| Compound | Space group | Case | Method | Remark | Result |
|---|---|---|---|---|---|
| orthorhombic BaGeO2 (012) | Pbcm | from the bulk band edges | ML-r²SCAN | - | VBM depth below vacuum 4.1 eV |
| monoclinic CuCrRuO6 | Cc | temperature: 300 | ML-r²SCAN | - | Tr(κL)/3 of the isotopically pure material at room temperature (BTE, r2SCAN functional) 6 W/m-K |
| tetragonal SrMg4Ag2 | P42/mnm | - | ML-r2SCAN+rVV10 | - | shear modulus 20 GPa |
| Cu5MgO8 | P21/c | - | ML-r²SCAN | - | shear modulus 57 GPa |
| Si0.6875Ge0.3125/Si0.0625Ge0.9375 on Si0.78125Ge0.21875(110) | - | - | ML-HSE06 + spin-orbit coupling | this method failed a lab check | VBM of Si0.6875Ge0.3125 relative to Si0.0625Ge0.9375 -0.7 eV |
| cubic mercury sulfide | F-43m | Ba at the Hg position (Ba_Hg) | ML-HSE | further charges may be stable | ε(+1/0) − Ev 0.0 eV |
| half-Heusler HoPdBi | - | Sn at the Bi position (Sn_Bi), in the growth environment that most promotes this defect | ML-r2SCAN with HSE06 band edges | further charges may be stable | formation energy ΔEf with the Fermi level at the center of the bandgap -0.3 eV |
| amorphous Hf69La20Zr11 oxide | - | - | ML-r2SCAN+rVV10 | a learned potential made the glass | energy of formation -3.8 eV/atom |
| tetragonal Zn2SiHgS5 | I-4 | - | ML-r²SCAN | - | electron effective mass m* 0.26 mₑ |
| tetragonal zinc chloride (110) | I41/acd | - | ML-r2SCAN+rVV10 | - | surface energy 0.3 J m-2 |
| CsBiSe2 | P-3m1 | - | ML-r2SCAN+rVV10 | - | shear modulus 19 GPa |
| amorphous Zr16.8La11.7Y8.1O63.4 | - | - | ML-r2SCAN+rVV10 | a learned potential made the glass | energy of formation -3.7 eV/atom |
| monoclinic Cs7Sc7B2S17 | C2/m | - | ML-r2SCAN and r2SCAN+rVV10 | - | static k value 12 |
| rhombohedral LaCoDyZn2 | R3 | - | ML-r²SCAN | - | ΔEf -0.2 eV/atom |
| tetragonal K6SiO4(SeO4) | I41/amd | 300 K | ML-r²SCAN | - | monoisotopic lattice thermal conductivity 1.0 W/m-K |
| Ag3Sb deposited on GaN (000-1) | - | - | ML-r2SCAN with HSE06 band edges | this method failed a lab check | φBn 2.2 eV |
| monoclinic V2NiH6 | C2/m | - | ML-r²SCAN | - | shear modulus 47 GPa |
| cubic Ba2GaNbO6 | Fm-3m | - | ML-r²SCAN | - | electronic contribution to the dielectric constant 4.7 |
| amorphous GeAsSe (atomic ratio Ge:As:Se = 19:19:62) | - | - | ML-r2SCAN with HSE06's shift | a learned potential made the glass; this method failed a lab check | estimated Tauc band gap 1.7 eV |
| orthorhombic Y3NbO7 | C2221 | Y_Nb + Nb_Y antisite pair, charge: 0 | ML-r²SCAN | - | formation energy of a close antisite pair 1.3 eV |
| Sc2Mn2GePC | Cm | (30-2) surface | ML-r²SCAN | - | vacuum work function 3.9 eV |
| orthorhombic Mn2AuS3 (010) | Ibam | from the bulk band edges | ML-HSE | - | VBM depth below vacuum 6.5 eV |
| LaMn4Se8 | R-3m | - | ML-r2SCAN+rVV10 | - | ΔEf -1.0 eV/atom |
| amorphous ZnAsSe (atomic ratio Zn:As:Se = 16:26:58) | - | - | ML-r²SCAN | a learned potential made the glass | ε(0) 12 |
| LaPd5 deposited on InAs (001) | - | - | ML-r2SCAN with HSE06 band edges | this method failed a lab check | φBn -0.5 eV |
| monoclinic CaGe2F6 | C2/c | - | ML-HSE | - | estimated VBM–CBM gap 5.5 eV |
| tetragonal Ta63MoO64 | I4/mmm | - | ML-r²SCAN | - | estimated VBM–CBM gap 0.0 eV |
| CaSnO3/LaYO3 heterostructure, (001) orientation, at the in-plane lattice constant of BaSn0.5Ti0.5O3 | - | - | an ML model of a dielectric-dependent hybrid + spin-orbit coupling | this method failed a lab check | CBM of LaYO3 relative to CaSnO3 3.0 eV |
| orthorhombic Y16Zn4Te3Se9 | Pmmm | - | ML-HSE | - | estimated VBM–CBM gap 0.0 eV |
| monoclinic BaLaRhTiO6 | P21/m | - | ML-r²SCAN | - | mh* 4 mₑ |
| orthorhombic Rh2S3 (001) grown on rhombohedral RbErO2 (0001) | - | - | ML-r2SCAN+rVV10 with HSE06 band edges | 4f levels left out | VBM of Rh2S3 relative to RbErO2 -0.2 eV |
| hexagonal MoS2 (0001) covered by orthorhombic RuB2 (110) | - | - | ML-r2SCAN+rVV10 with HSE06 band edges | this method failed a lab check | φBn 0.6 eV |